Rough figures, taken from calculations and perturbed at random.

Next is In₀.₅Al₀.₅P on In₀.₅Ga₀.₅P(001) with H incorporated interstitially at the interface (1.55×10¹⁴ cm⁻²), where approximate HSE06 puts the shift of the VBO and CBO (In₀.₅Al₀.₅P − In₀.₅Ga₀.₅P) at about 0.0 eV.
When silicon replacing yttrium complexed with silicon replacing yttrium in bixbyite Y₂O₃ is treated with approximate HSE06, the ε(3+/2+) − E_v is 0.5 eV.
Modelling Ba₂NF(101̄4) grown on PtP₂(100) with approximate r2SCAN+rVV10, one finds that the work of separation W_sep is 1.8 J m-2.
According to approximate HSE06, the partition energy in In₀.₅Ga₀.₅As relative to InP for interfacial O occupying As or P lattice sites in the In₀.₅Ga₀.₅As/InP(001) heterostructure (1.43×10¹⁴ cm⁻²) equals 0.2 eV.
For a PdS₂/HfSe₂ heterobilayer (remark: this method failed a lab check: barrier for holes), approximate r2SCAN+rVV10 with HSE06 band edges gives the hole barrier from HfSe₂ into PdS₂ as 0.77 eV.
For silicon replacing gallium complexed with carbon replacing nitrogen in GaN, the pairing energy (positive if bound) for C(N)⁻ + Si(Ga)⁺ ⇌ (C(N)–Si(Ga))⁰ expected from approximate r2SCAN is 0.85 eV.
System: S for Si in plane 2 (site 1, with 4 Si as neighbours) at a contact of amorphous Ti0.50Si0.50 on Si, sample 14; functional: approximate r2SCAN (VASP, relaxed); E_seg relative to the bulk: -1.67 eV.
Turning to a substitutional platinum dopant complexed with a substitutional carbon dopant in Si, the approximate HSE06 pairing energy (positive if bound) for neutral pair from neutral constituents amounts to about 0.9 eV.
Evaluating the ε(+/0) − E_v for silicon replacing boron complexed with antisite nitrogen on the boron sublattice in h-BN (P6₃/mmc) (remark: the host may rearrange around N_B–Si_B(0)) with approximate PBE0 gives 3.1 eV.
Question: For a vacancy of Si next to a vacancy of Si in zinc-blende SiGe (F-43m, an ordered alloy) (remark: v_Si–v_Si(+1) can rearrange into a lower defect; v_Si–v_Si(0) can rearrange into a lower defect; v_Si–v_Si can rearrange into a lower defect), what is the ε(+/0) − E_v in approximate HSE06? Answer: -0.1 eV.
For a system consisting of the Hg₀.₂₅Zn₀.₇₅S₀.₈₁₂₅Te₀.₁₈₇₅/Zn₀.₆₂₅Mg₀.₃₇₅S₀.₄₃₇₅Se₀.₅₆₂₅ heterojunction on a (001) GaAs substrate, the approximate HSE06+SOC electron barrier from Hg₀.₂₅Zn₀.₇₅S₀.₈₁₂₅Te₀.₁₈₇₅ into Zn₀.₆₂₅Mg₀.₃₇₅S₀.₄₃₇₅Se₀.₅₆₂₅ is 0.47 eV.
Result for β-Ga₂O₃(100) covered by ErGa₂ (remark: this method failed its lab check; 4f levels left out), approximate r2SCAN with HSE06 band edges level, p-SBH: about 3.9 eV.
[approximate r2SCAN+rVV10] The work of separation W_sep for Ni₃S₂(011̄2) grown on RbLaO₂(101̄4) (remark: this method failed a lab check: work of separation) is about 1.07 J m-2.
The predicted work of separation W_sep for ScNbO₄(010) grown on BeSiN₂(010), using approximate r2SCAN+rVV10, is 1.9 J m-2.
For substitutional Ge on the Si site at the GaP/Si(001) interface (1.69×10¹⁴ cm⁻²), approximate r2SCAN gives the band offset shift (GaP − Si) as 0.0 eV.
